Estimated by a model fitted to DFT

When the cubic LaPt2(111)/rhombohedral Al4C3(0001) interface is calculated with surrogate r²SCAN+rVV10 (remark: this method failed a lab check: work of separation), the W_sep is 2.12 J/m^2. When the cubic ScAl3(100)/monoclinic Cu2GeSe3(010) interface is calculated with surrogate r²SCAN+rVV10 (remark: this method failed a lab check: work of separation), the W_sep is 1.54 J/m^2. We ran surrogate r²SCAN+rVV10 on I41/amd Mo2N(101) on Pnma Ca2SiO4(010) (remark: this method failed a lab check: work of separation) and found that its W_sep is 1.8 J/m^2. When the cubic Li2Te(111)/orthorhombic PbBr2(001) interface is calculated with surrogate r²SCAN+rVV10, the W_sep is 0.43 J/m^2. When the orthorhombic CuTe(001)/monoclinic TiO(001) interface is calculated with surrogate r²SCAN+rVV10, the W_sep is 1.25 J/m^2. We ran surrogate r²SCAN+rVV10 on the tetragonal MoO2(100)/CsCl-type TbZn(110) interface and found that its W_sep is 3.21 J/m^2. We ran surrogate r²SCAN+rVV10 on the orthorhombic Fe3C(010)/trigonal Ti6O(0001) interface and found that its W_sep is 4.71 J/m^2. We ran surrogate r²SCAN+rVV10 on Ca(111) on LaGaO3(100) (orthorhombic perovskite structure) (remark: this method failed a lab check: a work of adhesion's change between two substrates) and found that its W_sep is 2.01 J/m^2. We ran surrogate r²SCAN+rVV10 on the fcc Cu(111)/cubic SnTe(100) interface (remark: this method failed a lab check: work of separation) and found that its W_sep is 1.58 J/m^2. We ran surrogate r²SCAN+rVV10 on Ir(111)/Re-terminated rhenium diboride-structured ReB2(0001) (remark: this method has passed no lab check, and failed one on pairs that react) and found that its W_sep is 5.6 J/m^2. When the orthorhombic BiF3(101)/orthorhombic Ba2ZnSb2(011) interface is calculated with surrogate r²SCAN+rVV10, the W_sep is 0.99 J/m^2. When the monoclinic AlNbO4(20-1)/fergusonite NdNbO4(010) interface is calculated with surrogate r²SCAN+rVV10, the W_sep is 0.94 J/m^2. When Pm-3n Cr3Si(110) on P63/mcm Hf5Si3(10-10) is calculated with surrogate r²SCAN+rVV10, the W_sep is 4.89 J/m^2. We ran surrogate r²SCAN+rVV10 on the rhombohedral MoB2(01-12)/WC-type MoP(0001) interface and found that its W_sep is 4.74 J/m^2. We ran surrogate r²SCAN+rVV10 on the rhombohedral Bi(0001)/δ-NbN(100) interface and found that its W_sep is 0.81 J/m^2. We ran surrogate r²SCAN+rVV10 on the fcc Cu(100)/tetragonal Nb5Si3(110) interface and found that its W_sep is 3.57 J/m^2. We ran surrogate r²SCAN+rVV10 on R32 Ni3Se2(01-12) on Fm-3m Pb(110) and found that its W_sep is 1.21 J/m^2. We ran surrogate r²SCAN+rVV10 on CuAu(101)/wurtzite-structured BeO(10−10) (remark: this method failed a lab check: a work of adhesion's change between two substrates) and found that its W_sep is 0.54 J/m^2. We ran surrogate r²SCAN+rVV10 on the cubic BAs(110)/tetragonal BaTiO3(210) interface and found that its W_sep is 0.94 J/m^2. When P4/mmm MnGa(001) on Cmc21 Si2N2O(100) is calculated with surrogate r²SCAN+rVV10 (remark: this method failed a lab check: work of separation), the W_sep is 2.68 J/m^2. We ran surrogate r²SCAN+rVV10 on the C15 YNi2(111)/hexagonal La(0001) interface and found that its W_sep is 2.52 J/m^2. We ran surrogate r²SCAN+rVV10 on Fm-3m TiN(100) on Cmcm YGe(001) and found that its W_sep is 1.16 J/m^2. We ran surrogate r²SCAN+rVV10 on the B27-TiB(001)/tetragonal Mo3B2(201) interface and found that its W_sep is 5.02 J/m^2. When R-3c CaCO3(0001) on Cmcm Ca3VN3(010) is calculated with surrogate r²SCAN+rVV10, the W_sep is 0.73 J/m^2.